These calculated values have been blurred a little, so none is exact.

Based on approximate DFT-HSE06, the energy change on moving the impurity from bulk germanium to the interface for the GaAs/Ge(001) heterojunction with S replacing an interfacial Ge atom (1.55×10¹⁴ atoms/cm²) is estimated at about -0.7 eV.
Within approximate DFT-HSE06, the migration energy along [0 1 0] for migration of the manganese interstitial in aluminum oxide Al₂O₃ (C2/m, monoclinic, θ-phase, charge state +2, unpaired electrons: 5) comes to about 0.57 eV.
Approximate r2SCAN with HSE06 band edges puts the Φ_Bp for Ni2Si on Si(110), with segregated Pt (remark: this method failed its lab check) at 0.4 eV.
Modelling substitutional Sc on the Al, Ga or In site at the In₀.₅Al₀.₅As/In₀.₅Ga₀.₅As(001) heterointerface (1.44×10¹⁴ atoms/cm²) with approximate DFT-HSE06, one finds that the relative energy for Ga-site substitution in the fourth In₀.₅Ga₀.₅As atomic layer (main interface site = 0) is -0.03 eV.
Note that the approximate DFT-HSE06 partitioning energy (bulk Ge minus bulk Si) for indium occupying Ge or Si lattice sites at the interface of germanium on (111)-oriented silicon (1.95×10¹⁴ atoms/cm²) is -0.42 eV.
The entry for the Ge/Si₀.₂₅Ge₀.₇₅(001) heterojunction with an interfacial Ge or Si atom replaced by C (1.59×10¹⁴ atoms/cm²) (remark: the alloy is an ordered stand-in) records the approximate DFT-r2SCAN band offset shift (Ge − Si₀.₂₅Ge₀.₇₅) as -0.03 eV.
Next is the Sb₂Se₃(100) [Pnma]/Si₃Ge(110) [P4̄m2] [diamond structure (100)] heterojunction, where approximate r2SCAN+rVV10 with HSE06 band edges puts the valence band offset ΔE_v (positive if lower in Si₃Ge) at about 0.01 eV.
Applied to P replacing As at the interface between In₀.₂₅Ga₀.₇₅As and the GaAs(001) substrate (1.56×10¹⁴ atoms/cm²), approximate DFT-HSE06 gives the change in band lineup (In₀.₂₅Ga₀.₇₅As minus GaAs) as 0.0 eV.
Note on F (interstitial) at the boundary between the Si₀.₅Ge₀.₅ layer and the underlying Ge(001) (1.55×10¹⁴ atoms/cm²) (remark: the alloy is an ordered stand-in): partitioning energy (bulk Si₀.₅Ge₀.₅ minus bulk Ge) with approximate DFT-r2SCAN is 0.0 eV.
Approximate DFT-r2SCAN puts the E_f^vac for Ti migration by the vacancy mechanism in Ru (P63/mmc, hcp, on Ru's site, paired with a vacancy of Ru) at 3.1 eV.
System: migration of the ruthenium interstitial in yttrium fluoride YF₃ (Pnma, orthorhombic, orthorhombic, charge state +1, unpaired electrons: 1); functional: approximate DFT-r2SCAN; migration energy along [0 1 0]: 1.62 eV.
The approximate r2SCAN+rVV10 with HSE06 band edges result for the conduction band offset ΔE_c (positive if lower in CuAlS₂) of Fm-3m Rb2TeCl6(110) on I-42d CuAlS2(110) is -1.8 eV.
Estimated association energy for n-type limit, E_F = E_c (positive means attraction) for an Al_{Y}-V_{O} pair in C-type Y₂O₃ (approximate DFT-HSE06): about 0.45 eV.
For TiAl(101) [P4/mmm] on top of ScAl₃C₃(0001) [P6₃/mmc] (remark: this method failed a lab check: a barrier's change between two metals on one substrate), the Φ_Bn at the approximate r2SCAN+rVV10 with HSE06 band edges level of theory is 1.5 eV.
